Machine-learning estimates for materials that may not exist

Within ML-r2SCAN+U+rVV10, tetragonal Tl2MoCl6 (space group No. 139) is found to have an effective hole mass of 2.1 m₀.
tetragonal NaLa5Te8 (space group No. 82) was studied in ML-r2SCAN meta-GGA, where its effective hole mass equals 0.8 m₀.
Within ML-r2SCAN meta-GGA, rhombohedral ordered Na0.625Li0.375Br (space group No. 166) is found to have an effective hole mass of 2.2 m₀.
K2VMnH6 (space group Fm-3m) was studied in ML-r2SCAN+rVV10, where its effective hole mass equals 7 m₀.